a-Hf₀.₆Ga₀.₄O₁.₈/Ge stack by ML-r²SCAN with hybrid band edges (remark: a learned potential made the glass; this method failed a lab check) → electron barrier 2.08 eV
amorphous Tm0.7B0.3O1.29N0.14 on GaN by ML-r²SCAN with hybrid band edges (remark: a learned potential made the glass; this method failed a lab check; 4f levels left out) → electron barrier 2.08 eV
Cr₄La₃O₁₆Y (P4̄, no. 81), (1 0 1)-oriented surface by ML-r2SCAN meta-GGA → ionization energy 4.45 eV
B-ended HfB₂ (0001) covered by Pd (111) by ML-r²SCAN+rVV10 (remark: this method failed a lab check) → work of separation 4.65 J/m²